Ni5Si (Cmcm, #63)
functional: ML-r²SCAN
density of states at the Fermi energy: 0.92 per eV per atom

amorphous Si43Ca37Al20 oxide
functional: ML-r2SCAN with HSE06's shift
remark: a learned potential made the glass; this method failed a lab check
refractive index n at λ = 633 nm: 1.620